Values estimated by a neural network for possibly hypothetical materials

compound; space group; theory; predicted bandgap [eV]
C₁₁H₁₀N₂O₅; P1̄, No. 2; ML-r2SCAN+rVV10; 2.43
La₂BiInO₇; Imma, No. 74; ML-DFT-r2SCAN; 1.37